| crystal | theory | ΔG_seg at grain boundaries [eV] |
|---|---|---|
| gold in copper at 850 K | ML-r²SCAN | -0.3 |
| aluminum in tungsten at 750 K | ML-r²SCAN | -0.5 |
| nitrogen in tantalum at 600 K | ML-r²SCAN | -1.3 |
| H in Ag at 800 K | ML-r²SCAN | 0.0 |
| Zr dissolved in Co (hcp) at 700 K | ML-r²SCAN | -0.9 |
| potassium in gold at 700 K | ML-r²SCAN | -0.9 |
| gallium in aluminum at 900 K | ML-r²SCAN | -0.2 |
| copper in rhodium at 500 K | ML-r²SCAN | -0.2 |
| Rh in Al at 750 K | ML-r²SCAN | -0.5 |
| osmium in palladium at 750 K | ML-r²SCAN | -0.2 |
| Ga in Cu at 800 K | ML-r²SCAN | -0.2 |
| scandium in aluminum at 400 K | ML-r²SCAN | -0.4 |
| Sb dissolved in Co (hcp) at 800 K | ML-r²SCAN | -0.6 |
| In in Al at 650 K | ML-r²SCAN | -0.5 |
| gallium in silver at 550 K | ML-r²SCAN | -0.2 |
| Ru in Ni at 450 K | ML-r²SCAN | -0.2 |